Task: estimate the ML-hybrid DFT (HSE06) result for Cs2Hg3Sn2S8 [Aea2].
Answer: predicted energy gap 2.6 eV

Task: estimate the ML-hybrid DFT (HSE06) result for SrAl2Te4 [I4/m].
Answer: predicted energy gap 2.3 eV

Q: What does ML-hybrid DFT (HSE06) give for Ca9TeSe2S6 [P63/mmc]?
A: The predicted energy gap is 2.3 eV.

Q: What does ML-hybrid DFT (HSE06) give for Be2GaNbN4 [I-42m]?
A: The predicted energy gap is 3.7 eV.

Task: estimate the ML-hybrid DFT (HSE06) result for BaHf4N2S [Cmmm].
Answer: predicted energy gap 0.0 eV

Task: estimate the ML-hybrid DFT (HSE06) result for In5As4P [C2].
Answer: predicted energy gap 0.7 eV

Task: estimate the ML-hybrid DFT (HSE06) result for Ti4Se4S7O [Cm].
Answer: predicted energy gap 0.8 eV

Task: estimate the ML-hybrid DFT (HSE06) result for RhGa15Sb16 [I-4m2].
Answer: predicted energy gap 0.1 eV

Q: What does ML-hybrid DFT (HSE06) give for Rb2Se2O7 [C2/c]?
A: The predicted energy gap is 5.4 eV.

Q: What does ML-hybrid DFT (HSE06) give for YBeCu5CO7 [P212121]?
A: The predicted energy gap is 2.4 eV.

Q: What does ML-hybrid DFT (HSE06) give for K2Li3PaSnI5F6 [P-1]?
A: The predicted energy gap is 3.0 eV.

Q: What does ML-GW (G₀W₀@HSE06) give for Ce2NbSe8Br4 [P41212]?
A: The predicted energy gap is 1.9 eV.

Q: What does ML-hybrid DFT (HSE06) give for Ra5Mn4O10(CO3) [Pm]?
A: The predicted energy gap is 3.3 eV.

Q: What does ML-DD-r2SCANH with spin-orbit coupling give for GaPO3S [P1]?
A: The predicted energy gap is 7.1 eV.

Q: What does ML-hybrid DFT (HSE06) give for AuInMoS4 [P2]?
A: The predicted energy gap is 1.3 eV.

Task: estimate the ML-hybrid DFT (HSE06) result for Sr4Ce3Th3O16 [C2].
Answer: predicted energy gap 4.1 eV

Q: What does ML-hybrid DFT (HSE06) give for RbTlTe2WCl15 [P312]?
A: The predicted energy gap is 1.7 eV.

Task: estimate the ML-hybrid DFT (HSE06) result for Ca4Ag2O5 [C2/m].
Answer: predicted energy gap 3.1 eV

Q: What does ML-hybrid DFT (HSE06) give for Ra6Sr2Ca3Sc9 [P3]?
A: The predicted energy gap is 0.0 eV.

Q: What does ML-DD-RSH-CAM with spin-orbit coupling give for Sr2TeS [R-3m]?
A: The predicted energy gap is 2.8 eV.

Task: estimate the ML-HSEsol result for Cs2SiTe4 [P21/c].
Answer: predicted energy gap 2.1 eV

Q: What does ML-hybrid DFT (HSE06) give for Rb2Mo4H2Cl15 [P2/c]?
A: The predicted energy gap is 0.6 eV.

Task: estimate the ML-hybrid DFT (HSE06) result for Rb7Na7P2O12 [C2221].
Answer: predicted energy gap 3.7 eV

Q: What does ML-hybrid DFT (HSE06) give for Cs3CrBr6 [P21/c]?
A: The predicted energy gap is 3.4 eV.